Ca10 Mg2 O16 Sr1 Te1 (P-1)
functional: ML-r²SCAN
static dielectric constant ε0: 14.3

Ag3 S4 V1 (P-43m)
functional: ML-r²SCAN
static dielectric constant ε0: 5.79

Cu1 O2 Pb1 Rb1 S5 (P-1)
functional: ML-r2SCANh
static dielectric constant ε0: 10.9

Cs2 La1 O16 Tb1 W4 (Pna21)
functional: ML-r²SCAN
static dielectric constant ε0: 18.3

Bi1 Cl1 F3 Rb1 (C2/m)
functional: ML-r2SCAN and HSE06
static dielectric constant ε0: 12.6

ordered In0.25Ga1.75O3 (P-1)
functional: ML-r²SCAN
static dielectric constant ε0: 10.8

Al3 Na3 Sb4 (I-43d)
functional: ML-r²SCAN
static dielectric constant ε0: 19.2

F6 K2 Na1 Tl1 (Fm-3m)
functional: ML-r²SCAN
static dielectric constant ε0: 9.0

Be1 Mg3 Se8 Si2 (P21/m)
functional: ML-r2SCANh
static dielectric constant ε0: 9.1

La1 Na1 Se4 Si1 (P21)
functional: ML-r2SCAN and r2SCAN+rVV10
static dielectric constant ε0: 12.2

LiWO2(PO4) (Pna21)
functional: ML-r²SCAN
static dielectric constant ε0: 13.0

CsTaSiS5 (P-1)
functional: ML-r²SCAN
static dielectric constant ε0: 17.6

Li2 S3 Sb1 (P-1)
functional: ML-r2SCAN and r2SCAN+rVV10
static dielectric constant ε0: 12.0

ordered Hg0.5Zn0.5S (R3c)
functional: ML-r2SCAN and r2SCAN+rVV10
static dielectric constant ε0: 13.9

Cr1 O6 Sc2 Zn1 (P21/c)
functional: ML-r2SCAN+U and HSE06
static dielectric constant ε0: 30.9

In2WO6 (P42/mnm)
functional: ML-r²SCAN
static dielectric constant ε0: 26.1

As1 Br3 O1 (C2)
functional: ML-r2SCAN and r2SCAN+rVV10
static dielectric constant ε0: 5.84

Ir1 Li1 O4 Si1 (I-4)
functional: ML-r²SCAN
static dielectric constant ε0: 7.5

Cl1 O2 Sb1 Sr1 (Cmcm)
functional: ML-r2SCANh
static dielectric constant ε0: 10.8

Rb3 Sc1 Te3 (C2/m)
functional: ML-r2SCAN and r2SCAN+rVV10
static dielectric constant ε0: 7.0

Ca1 La2 O4 (Fd-3m)
functional: ML-r²SCAN
static dielectric constant ε0: 17.3

Hf1 Lu2 O4 Se1 (Pc)
functional: ML-r2SCAN and HSE06
static dielectric constant ε0: 15.6

Al1 Nb1 O6 Zr1 (P321)
functional: ML-r2SCAN, with HSE06's ε∞
static dielectric constant ε0: 32.4

Ca1 Cd4 Te5 (P3m1)
functional: ML-r2SCAN and r2SCAN+rVV10
static dielectric constant ε0: 9.4

B2 Mg1 O6 Ti1 (R-3)
functional: ML-r2SCAN+U and HSE06
static dielectric constant ε0: 12.6

Ge1 Na2 O3 (P31)
functional: ML-r2SCAN+U
static dielectric constant ε0: 6.10

Cu1 La2 Se4 (P21/c)
functional: ML-r²SCAN
static dielectric constant ε0: 22.9

Mg5 O1 Te4 (I-4)
functional: ML-r2SCAN+rVV10
static dielectric constant ε0: 8.9

Na3FeO3 (C2/m)
functional: ML-r2SCAN+U and HSE06
static dielectric constant ε0: 7.7

BaMnCO6 (P312)
functional: ML-r2SCAN+U and HSE06
static dielectric constant ε0: 12.0

GdAcO3 (Pnma)
functional: ML-HSE
static dielectric constant ε0: 37.2

Li10 O9 Zn4 (P42/nmc)
functional: ML-r²SCAN
static dielectric constant ε0: 9.2